Machine-learning estimates, not calculations

Task: estimate the surrogate HSE06 result for one Hf atom in place of a host O atom next to Si at a site normally held by Hf in monoclinic HfO2 (remark: shallow levels aren't counted).
Answer: thermodynamic +2/0 level above the valence band 3.86 eV

Task: estimate the ML-predicted HSE06 result for substitutional Sc on the Al sublattice paired with interstitial H in alpha-Al2O3 (space group R-3c).
Answer: fixed-charge binding energy for Sc_Al(0) + H_i(-1) → Sc_Al–H_i(-1) 0.81 eV